Machine-learning estimates, not calculations

Q: What does ML-r2SCAN+rVV10 give for a TiN(001) coating on SrMoO3(110) (remark: this method has passed no lab check, and failed one on pairs that react)?
A: The interfacial work of separation is 1.3 J/m^2.